crystal & symmetry & functional & result \\
\hline
Mg3Zr2GaNi2Ge4 & P63/mmc & ML-DFT (r2SCAN) & √⟨v_F²⟩ 4.97 ×10⁵ m/s \\
Ra$_{2}$AgO$_{2}$F & R$\bar{3}$m, no. 166 & ML-r²SCAN+U+rVV10 & estimated minimum direct band gap 2.86 eV \\